ML estimates for real and hypothetical materials (not first-principles results):

1. FeF2 [Fm-3m]: ML-r2SCAN+U and HSE06 static dielectric constant κ 8.3
2. SnMgCo [No. 216]: ML-HSE06 estimated E_gap 0.00 eV
3. AuZnSrSb2 [No. 119]: ML-r2SCAN+rVV10 E_form -0.51 eV/atom
4. Cd2Sn2Rh3As [C2]: ML-r2SCAN+rVV10 modulus of elasticity in shear 41.2 GPa
5. SnHf4La2C15 [No. 139], (112) surface: ML-r²SCAN workfunction 3.15 eV
6. AlGaN2(10-10) with a Ti3Pt5 overlayer: ML-r2SCAN with HSE06 band edges (remark: this method failed a lab check) electron Schottky barrier 1.62 eV
7. amorphous Si60Ba36Sn4 oxide: ML-r2SCAN+rVV10 (remark: a learned potential made the glass) material density 3.86 g/cm3
8. CaNb2V2O11 [Cm]: ML-r2SCAN+U E_form -2.79 eV/atom
9. TcNaRbF6 [No. 163]: ML-HSE06 estimated E_gap 4.60 eV
10. amorphous Si55Zn45 oxide: an ML model of a learned potential mass density ρ_m 2.95 g/cm3
11. elemental antimony (Sb) [No. 166], dilute Ta solute: ML-r2SCAN+rVV10 impurity solution energy relative to its pure element 2.27 eV
12. CaPb2O4 [P2/c]: ML-r2SCAN+U and HSE06 static dielectric constant κ 17.4
13. Au3MnCa2Si4 [No. 115]: ML-r²SCAN E_form -0.50 eV/atom
14. amorphous S0.38Ge0.37Se0.25: ML-r2SCAN+rVV10 (remark: a learned potential made the glass) Young's modulus 20.5 GPa
15. titanium monosilicide (TiSi) [No. 221], (100) surface: ML-r²SCAN OOH adsorption energy using the regularized-restored SCAN (r²SCAN) functional 2.83 eV
16. Al0.4375Ga0.5625As/ZnS0.5625Te0.4375 on Ge(110): ML-HSE06 + spin-orbit coupling (remark: this method failed a lab check) band offset CBM(ZnS0.5625Te0.4375) − CBM(Al0.4375Ga0.5625As) -0.04 eV
17. Ga16In7BN24 [No. 6], (11-1) surface: ML-r²SCAN surface energy σ 1.53 J/m2
18. MnPb2I6 [No. 162]: ML-r2SCAN+U+rVV10 CBM effective mass 0.61 m_0
19. GaP/Al0.3125Ga0.6875As on AlP(001): ML-HSE06 + spin-orbit coupling (remark: this method failed a lab check) band offset VBM(GaP) − VBM(Al0.3125Ga0.6875As) -0.49 eV
20. Fr2CS3 [C2/c]: ML-r²SCAN CBM effective mass 1.22 m_0
21. Ni(111) on top of Mo-terminated MoC(0001): ML-r2SCAN+rVV10 (remark: this method failed a lab check) interface separation energy 5.02 J/m2
22. Cs3Ac6Ag9Bi10 [R3m]: ML-r2SCAN and r2SCAN+rVV10 static dielectric constant κ 20.6
23. RhPtFe5Al4Sc [No. 216], (111) surface: ML-r²SCAN workfunction 3.83 eV
24. EuY2SiAg4P4Se16 [No. 163]: ML-r2SCAN+rVV10 bulk modulus B 32.5 GPa
25. BiYCs3Sb [No. 57]: ML-r²SCAN lattice contribution to the thermal conductivity at room temperature (directional average, single isotope per element, r2SCAN + BTE) 0.35 W/m-K
26. amorphous Ga21S38Te41: ML-r2SCAN with HSE06's shift (remark: a learned potential made the glass; this method failed a lab check) estimated optical gap E_opt from Tauc extrapolation 0.71 eV
27. amorphous Ta0.47Si0.35Al0.18O2.15: ML-r2SCAN with HSE06's shift (remark: a learned potential made the glass; this method failed a lab check) estimated optical gap E_opt from Tauc extrapolation 5.01 eV
28. Ba2CeGaS5 [Cmc21]: ML-DD-r2SCANH with spin-orbit coupling estimated E_gap 2.16 eV
29. CuCaAs [No. 194]: ML-GW (G₀W₀@HSE06) estimated E_gap 0.62 eV
30. Co16Al15Th [Cmmm]: ML-r²SCAN E_form -0.47 eV/atom
31. CuMg2BS4 [I-4], C on S's site: ML-DD-RSH-CAM (remark: further charges may be stable) acceptor ionization energy (−/0) 2.38 eV
32. monolayer PtS2 supported on ZrSiTe: ML-r2SCAN+rVV10 work of adhesion W_adh for rigid separation 0.27 J/m2